ML-r2SCAN gives Ag2SiF8 in I4/mmm a r2SCAN electronic dielectric constant of 3.24.

ML-r2SCAN+rVV10 gives Ag2HgSnTeSe3(10-1) in P1 an ionization potential of 5.45 eV.

ML-r2SCAN gives non-crystalline Si0.7B0.26Sr0.04O1.569N0.174 (remark: a learned potential made the glass) a static dielectric constant ε0 of 4.44.

ML-r2SCAN with HSE06's shift predicts that non-crystalline 46.2SiO2–38.2GeO2–8.1Na2O–7.5B2O3 (mol%) (remark: a learned potential made the glass; this method failed a lab check) has a predicted Tauc gap of 5.42 eV.

ML-HSE06 gives the (113) surface of NaBeAs in P4/nmm (from the bulk band edges) an ionization potential of 4.02 eV.

ML-r2SCAN+rVV10 gives non-crystalline 57.5TiO2–32SiO2–10.5Nb2O5 (mol%) (remark: a learned potential made the glass) a gravimetric density of 3.46 g/cc.

ML-r2SCAN+rVV10 gives cubic CaO(100) grown on orthorhombic Rb2PtS2(011) (remark: this method failed a lab check) a work of separation of 0.38 J/m².

ML-r2SCAN+rVV10 with HSE06 band edges gives Cu3Au(111) on NaF(110) (rock salt structure) a Schottky barrier Φn of 3.74 eV.